formula; space group; method; estimated E_g [eV]
Cr4MgNiO14; P2_1, #4; ML-DFT-r2SCAN; 1.80